{"compound": "monoclinic Ir₁₉Al₁₂", "space_group": "C2", "method": "ML-r2SCAN", "plasma frequency [eV]": 2.07}